Properties predicted by machine learning for possibly hypothetical materials (not calculations).

SiO2(101) [I-42d]/ErNiSb(110) [F-43m] heterointerface / ML-r2SCAN+rVV10 with HSE06 band edges (remark: 4f levels left out) / valence offset (film less substrate) -4.87 eV